* Au-Al-Ga compound AuAl5Ga2 [I4/mmm]: ML-r2SCAN formation energy -0.01 eV atom⁻¹
* Hf(10-10)–monolayer α-In2Se3 (tetrahedral In down) interface: ML-r²SCAN+rVV10 with HSE06 band edges (remark: this method failed a lab check) electron Schottky barrier 0.40 eV
* GaN–a-Si2Zn2O5 interface: ML-r²SCAN with hybrid band edges (remark: a learned potential made the glass; this method failed a lab check) conduction band offset (CBO, the insulator relative to the semiconductor) 1.79 eV
* ordered Ac2Si2Se3.5S3.5 [Aem2]: ML-r2SCAN average electron effective mass 1.43 m0
* a-La-P-Ba-O (cation ratio La:P:Ba = 86:10:4): ML-r²SCAN+rVV10 (remark: a learned potential made the glass) volumetric mass density 5.95 g cm⁻³
* monolayer SnSe on Rh(111): ML-r²SCAN+rVV10 with HSE06 band edges (remark: this method failed a lab check) electron Schottky barrier 0.58 eV
* a-Te-S-Ga (32 at.% S and 26 at.% Ga, balance Te): ML-r²SCAN with HSE06's shift (remark: a learned potential made the glass; this method failed a lab check) estimated Tauc-plot optical bandgap 0.77 eV
* amorphous Ga55Al32Zn13 oxide: ML-r2SCAN (remark: a learned potential made the glass) static k value 10.5
* amorphous Te65Nb24Zr11 oxide: ML-r²SCAN with HSE06's shift (remark: a learned potential made the glass; this method failed a lab check) estimated Tauc-plot optical bandgap 3.64 eV
* CdGe14H7NO6 [P2_1/c]: ML-r²SCAN+rVV10 average electron effective mass 0.65 m0
* CdBe3S4 (cadmium beryllium sulfide) [P-43m], (100) surface plane, from the bulk band edges: ML-HSE06 ionisation energy 6.35 eV
* Ba3Pd2N3 (barium palladium nitride) [Cmcm]: ML-r²SCAN+rVV10 bare plasma frequency ωpl 1.83 eV